NiTi2Te4 (No. 12) by ML-DFT-r2SCAN → zero point energy 25.0 meV/atom